Approximate values: calculated results with some random noise added.

With the approximate r²SCAN+rVV10 with HSE06 band edges functional, the hole barrier from the lower sheet into the upper for 1L-PtSeTe/1L-PtSeS (remark: this method failed a lab check: barrier for holes) works out to -1.7 eV.
In this work, the hole barrier from the lower sheet into the upper for 1L-BiOBr/1L-MgAl2Se4 (remark: this method failed a lab check: barrier for holes) at the approximate r²SCAN+rVV10 with HSE06 band edges level is about 2.87 eV.
Turning to 1L-ZrNBr/1L-MoSe2 (remark: this method failed a lab check: barrier for holes), the approximate r²SCAN+rVV10 with HSE06 band edges hole barrier from the lower sheet into the upper amounts to 1.24 eV.
Q: What is the approximate r²SCAN+rVV10 with HSE06 band edges hole barrier from the lower sheet into the upper for 1L-InSe/1L-MoSeTe (remark: this method failed a lab check: barrier for holes)? A: 1.56 eV.
For reference, the approximate r²SCAN+rVV10 with HSE06 band edges hole barrier from the lower sheet into the upper for 1L-GaTe/1L-Bi2Te3 (remark: this method failed a lab check: barrier for holes) is about -0.26 eV.
The entry for 1L-WSeS/1L-PtSTe (remark: this method failed a lab check: barrier for holes) records the approximate r²SCAN+rVV10 with HSE06 band edges hole barrier from the lower sheet into the upper as 0.54 eV.
The approximate r²SCAN+rVV10 with HSE06 band edges data give the hole barrier from the lower sheet into the upper for In2Se3-tet on PbI2 (remark: this method failed a lab check: barrier for holes) as -1.43 eV.
Here the hole barrier from the lower sheet into the upper for BiOCl on SiH (remark: this method failed a lab check: barrier for holes) is given by approximate r²SCAN+rVV10 with HSE06 band edges as 2.6 eV.
As for 1L-PtTeSe/1L-WSe2 (remark: this method failed a lab check: barrier for holes), the hole barrier from the lower sheet into the upper with approximate r²SCAN+rVV10 with HSE06 band edges comes out at 0.54 eV.
The approximate r²SCAN+rVV10 with HSE06 band edges result for the hole barrier from the lower sheet into the upper of 1L-BiBrTe/1L-TiNBr (remark: this method failed a lab check: barrier for holes) is -1.24 eV.
Next is 1L-MoSeTe/1L-Mo0.75W0.25S2 (remark: this method failed a lab check: barrier for holes), where approximate r²SCAN+rVV10 with HSE06 band edges puts the hole barrier from the lower sheet into the upper at about -1.2 eV.
The short answer is that the approximate r²SCAN+rVV10 with HSE06 band edges hole barrier from the lower sheet into the upper for 1L-MoS2/1L-GaS (remark: this method failed a lab check: barrier for holes) is about -0.93 eV.
System: Mo0.5W0.5S2 on WTe2 (remark: this method failed a lab check: barrier for holes); functional: approximate r²SCAN+rVV10 with HSE06 band edges; hole barrier from the lower sheet into the upper: 1.55 eV.
